Estimates for ideal, clean interfaces

At the ML-estimated r²SCAN+rVV10 level, the MoO2(10-1) (P2_1/c)/TiSb2(112) (I4/mcm) interface shows an interfacial work of separation of 1.63 J m-2.
According to ML-estimated r²SCAN+rVV10, I4/mcm Mo5Ge3(101) on Im-3m Ta(110) has an interfacial work of separation of 4.61 J m-2.
According to ML-estimated r²SCAN+rVV10, the NiSi(111) (Pnma)/SrS2(001) (I4/mcm) interface (remark: this method failed a lab check: work of separation) has an interfacial work of separation of 2.14 J m-2.
According to ML-estimated r²SCAN+rVV10, the ZrGe2(010) (Cmcm)/Mg(0001) (P6_3/mmc) interface has an interfacial work of separation of 2.15 J m-2.
At the ML-estimated r²SCAN+rVV10 level, the TmAu(111) (Pm-3m)/V8N(100) (P4_2/mnm) interface shows an interfacial work of separation of 3.27 J m-2.
According to ML-estimated r²SCAN+rVV10, the HfH2(101) (I4/mmm)/BiOBr(001) (P4/nmm) interface (remark: this method failed a lab check: work of separation) has an interfacial work of separation of 0.45 J m-2.
At the ML-estimated r²SCAN+rVV10 level, the Bi3Se4(0001) (R-3m)/Nb3Te(100) (Pm-3n) interface shows an interfacial work of separation of 2.61 J m-2.
At the ML-estimated r²SCAN+rVV10 level, the Ta4AlC3(0001) (P6_3/mmc)/MgPdF6(01-12) (R-3) interface (remark: this method failed a lab check: work of separation) shows an interfacial work of separation of 5.03 J m-2.
At the ML-estimated r²SCAN+rVV10 level, a Pt3Sn(111)/NiSi(011) stack (remark: this method has passed no lab check, and failed one on pairs that react) shows an interfacial work of separation of 3.18 J m-2.
According to ML-estimated r²SCAN+rVV10, the Pt6Si5(001) (P2_1/m)/NbB2(0001) (P6/mmm) interface has an interfacial work of separation of 4.84 J m-2.
According to ML-estimated r²SCAN+rVV10, Fm-3m Au(111) on P-6m2 ZrTe(10-11) has an interfacial work of separation of 2.37 J m-2.
At the ML-estimated r²SCAN+rVV10 level, the Ta4AlC3(0001) (P6_3/mmc)/BaPd(010) (Cmcm) interface shows an interfacial work of separation of 1.53 J m-2.
At the ML-estimated r²SCAN+rVV10 level, the Bi(0001) (R-3m)/ZrSe2(0001) (P-3m1) interface (remark: this method failed a lab check: work of separation) shows an interfacial work of separation of 0.38 J m-2.
At the ML-estimated r²SCAN+rVV10 level, a Ga(010)/4H-structured SiC(10−10) stack (remark: this method failed its lab check) shows an interfacial work of separation of 2.88 J m-2.
According to ML-estimated r²SCAN+rVV10, the TiIr3(100) (Pm-3m)/CaCN2(01-12) (R-3m) interface (remark: this method failed a lab check: work of separation) has an interfacial work of separation of 1.37 J m-2.
At the ML-estimated r²SCAN+rVV10 level, P6/mmm YSi2(10-10) on P63/mcm Sc5Si3(0001) shows an interfacial work of separation of 2.68 J m-2.